Estimated by a model fitted to DFT

monoclinic ZrO2 (P21/c), nearest-neighbour configuration of substitutional La on the Zr site and Se at a site normally held by O | estimated HSE06 | fixed-charge binding energy (q = +1): 0.85 eV
β-Ga2O3, C substituting for Ga adjacent to a single Lu atom replacing Ga | ML-estimated HSE06 | charge-conserving binding energy for C_Ga(+1) + Lu_Ga(0) → C_Ga–Lu_Ga(+1): 0.41 eV
diamond-cubic Ge (Fd-3m), Bi_Ge-Mn_i complex | ML-estimated HSE06 (remark: shallow levels aren't counted) | transition level for +1/0 relative to the VBM: 0.64 eV
zinc-blende InP, Mo_In bound to a nearest-neighbour In vacancy in the -2 charge state | ML-estimated r2SCAN | migration energy: 1.98 eV